Properties predicted by machine learning for real and hypothetical materials (not calculations).

## β-In0.25Ga1.75O3/β-Al1.25Ga0.75O3 on β-Al0.5Ga1.5O3(−201)
an ML model of a dielectric-dependent hybrid + SOC results
remark: this method failed a lab check
valence band offset E_v(β-In0.25Ga1.75O3) − E_v(β-Al1.25Ga0.75O3): 0.47 eV

## β-Al0.5In0.5GaO3/β-Al1.25Ga0.75O3 on β-Ga2O3(001)
an ML model of a dielectric-dependent hybrid + SOC results
remark: this method failed a lab check
valence band offset E_v(β-Al0.5In0.5GaO3) − E_v(β-Al1.25Ga0.75O3): 0.43 eV

## PbSn0.5Ti0.5O3/CaHfO3 on SrZr0.75Hf0.25O3(001)
an ML model of a dielectric-dependent hybrid + SOC results
remark: this method failed a lab check
valence band offset E_v(PbSn0.5Ti0.5O3) − E_v(CaHfO3): 1.07 eV

## β-Al1.5In0.5O3–β-AlGaO3 heterointerface, (001) orientation, at the in-plane lattice constant of β-Al1.5In0.25Ga0.25O3
an ML model of a dielectric-dependent hybrid + SOC results
remark: this method failed a lab check
valence band offset E_v(β-Al1.5In0.5O3) − E_v(β-AlGaO3): -0.06 eV